Crystal; Space group; Case; Method; Result
ordered BaTe0.5Se0.5; P6_3/mmc; temp. 300 K; ML-r²SCAN+rVV10; isotopically pure lattice thermal conductivity 3.7 W m-1 K-1
Na2TiO3; Cmce; temperature: 300; ML-r2SCAN; lattice contribution to the thermal conductivity at 300 K (directional average, single isotope per element, r2SCAN + BTE) 4.5 W m-1 K-1
Ca2ZrNb6O19; P4_2/ncm; -; ML-r2SCAN; lattice contribution to the thermal conductivity at 300 K (directional average, single isotope per element, r2SCAN + BTE) 2.52 W m-1 K-1
MnGaF4; P2_1/c; temp. 300 K; ML-r²SCAN+U; isotopically pure lattice thermal conductivity 2.61 W m-1 K-1
ZrGe7F32; P4/nmm; temp. 300 K; ML-r2SCAN; isotopically pure lattice thermal conductivity 1.77 W m-1 K-1
B2Al4O9; P-3c1; at 300 K; ML-r2SCAN; isotopically pure lattice thermal conductivity 22.1 W m-1 K-1
LiCrSnSe4; Imma; at 300 K; ML-r2SCAN; isotopically pure lattice thermal conductivity 6.2 W m-1 K-1
Zn32Ta15SbO72; P3; temp. 300 K; ML-r2SCAN; isotopically pure lattice thermal conductivity 2.40 W m-1 K-1
Ca2Zn5Cd3S10; P-4m2; at 300 K; ML-r²SCAN+rVV10; isotopically pure lattice thermal conductivity 4.7 W m-1 K-1
PbBiO2Cl; Cmcm; at 300 K; ML-r2SCAN; isotopically pure lattice thermal conductivity 2.55 W m-1 K-1
NaZn2GaTe4; I-42m; -; ML-r²SCAN+rVV10; lattice contribution to the thermal conductivity at 300 K (directional average, single isotope per element, r2SCAN + BTE) 2.19 W m-1 K-1
Al19CdAs13Se10; P4/m; temperature: 300; ML-r2SCAN; lattice contribution to the thermal conductivity at 300 K (directional average, single isotope per element, r2SCAN + BTE) 10.3 W m-1 K-1
Ba2SrO3; Immm; -; ML-r2SCAN; lattice contribution to the thermal conductivity at 300 K (directional average, single isotope per element, r2SCAN + BTE) 2.74 W m-1 K-1
ordered Hg0.25Cd0.75S; I-42m; temp. 300 K; ML-r²SCAN+rVV10; isotopically pure lattice thermal conductivity 1.73 W m-1 K-1
Au3NbTeSe3; R3m; temp. 300 K; ML-r2SCAN; isotopically pure lattice thermal conductivity 1.40 W m-1 K-1
TlYS2; R-3m; -; ML-r2SCAN; lattice contribution to the thermal conductivity at 300 K (directional average, single isotope per element, r2SCAN + BTE) 1.93 W m-1 K-1